# ML estimates for real and hypothetical materials

Calculations on cubic FeCoInZn (space group No. 216) with ML-r2SCAN meta-GGA yield a position of the reflectivity dip of 466 nm. Calculations on orthorhombic AgMn₂Zn₅ (space group No. 58) with ML-r2SCAN meta-GGA yield a position of the reflectivity dip of 476 nm. Calculations on hexagonal LaAuBi (space group No. 194) with ML-r2SCAN+rVV10 yield a position of the reflectivity dip of 494 nm. Calculations on Sr2S4Ta3Ge (space group P-4m2) with ML-r2SCAN meta-GGA yield a position of the reflectivity dip of 466 nm. With ML-r2SCAN meta-GGA, we obtain for Ca2Ni3P4 (space group P-4m2) a position of the reflectivity dip of 525 nm. With ML-r2SCAN meta-GGA, we obtain for rhombohedral MgZn₃In (space group No. 166) a position of the reflectivity dip of 613 nm. Calculations on tetragonal MnPdPtAl (space group No. 99) with ML-r2SCAN meta-GGA yield a position of the reflectivity dip of 448 nm. With ML-r2SCAN meta-GGA, we obtain for orthorhombic CoGaMg (space group No. 62) a position of the reflectivity dip of 433 nm. Calculations on cubic Ba₄Cu₇Sn₁₉ (space group No. 217) with ML-r2SCAN+rVV10 yield a position of the reflectivity dip of 529 nm. With ML-r2SCAN+rVV10, we obtain for orthorhombic Ba₂₀Pr₃Cu₇Au₆ (space group No. 51) a position of the reflectivity dip of 430 nm. Calculations on orthorhombic La₂Cu₅Zr₃ (space group No. 72) with ML-r2SCAN meta-GGA yield a position of the reflectivity dip of 460 nm. With ML-r2SCAN meta-GGA, we obtain for cubic BaSrZnNb (space group No. 216) a position of the reflectivity dip of 542 nm. With ML-r2SCAN meta-GGA, we obtain for trigonal Mn₅Ge (space group No. 164) a position of the reflectivity dip of 483 nm. With ML-r2SCAN meta-GGA, we obtain for tetragonal ordered Cu₃Ge₀.₂₅Si₀.₇₅ (space group No. 123) a position of the reflectivity dip of 450 nm. With ML-r2SCAN meta-GGA, we obtain for orthorhombic Y₂Al₅Cu₁₀Sn₃S₂₀ (space group No. 46) a position of the reflectivity dip of 523 nm. With ML-r2SCAN meta-GGA, we obtain for tetragonal BaCa₃MgGe (space group No. 109) a position of the reflectivity dip of 465 nm. With ML-r2SCAN meta-GGA, we obtain for orthorhombic Y₃TePt₂Al₂Sn (space group No. 38) a position of the reflectivity dip of 474 nm. With ML-r2SCAN meta-GGA, we obtain for cubic YP (yttrium phosphide) (space group No. 225) a position of the reflectivity dip of 485 nm. Calculations on tetragonal Nd₂Cu₂Zn (space group No. 127) with ML-r2SCAN meta-GGA yield a position of the reflectivity dip of 460 nm. With ML-r2SCAN meta-GGA, we obtain for Li2Os (space group I4/mcm) a position of the reflectivity dip of 561 nm. With ML-r2SCAN meta-GGA, we obtain for tetragonal Rh₄Pt₅Cu (space group No. 123) a position of the reflectivity dip of 458 nm. Calculations on tetragonal CaSc₂Ga₂ (space group No. 139) with ML-r2SCAN meta-GGA yield a position of the reflectivity dip of 441 nm. With ML-r2SCAN meta-GGA, we obtain for tetragonal SrNiRhAl₂ (space group No. 129) a position of the reflectivity dip of 517 nm. Calculations on hexagonal Pr₂SrSi₆ (space group No. 191) with ML-r2SCAN meta-GGA yield a position of the reflectivity dip of 429 nm. Calculations on tetragonal Ba₄Nb₂Zn₂In₅Sn (space group No. 139) with ML-r2SCAN meta-GGA yield a position of the reflectivity dip of 503 nm. With ML-r2SCAN meta-GGA, we obtain for SrLaRu2Ge2 (space group P4mm) a position of the reflectivity dip of 465 nm. Calculations on tetragonal Y₃Pt₇Sn₂ (space group No. 123) with ML-r2SCAN meta-GGA yield a position of the reflectivity dip of 569 nm. Calculations on MgNbZn (space group I-4m2) with ML-r2SCAN meta-GGA yield a position of the reflectivity dip of 541 nm. With ML-r2SCAN meta-GGA, we obtain for orthorhombic La₆CoAg₅ (space group No. 65) a position of the reflectivity dip of 603 nm. Calculations on Mg2Pd8Zn (space group P4/mmm) with ML-r2SCAN meta-GGA yield a position of the reflectivity dip of 559 nm. Calculations on tetragonal Ca₂Ag₂In (space group No. 127) with ML-r2SCAN meta-GGA yield a position of the reflectivity dip of 563 nm. With ML-r2SCAN meta-GGA, we obtain for monoclinic Ba₆Ca₃La₅Ga₄Pt₇ (space group No. 5) a position of the reflectivity dip of 424 nm.